{"compound": "KHoS2(10-14) (R-3m)/InGaSb2(001) (P-4m2) [zincblende (100)]", "method": "ML-r2SCAN+rVV10", "remark": "this method failed a lab check", "work of separation [J/m²]": 0.60}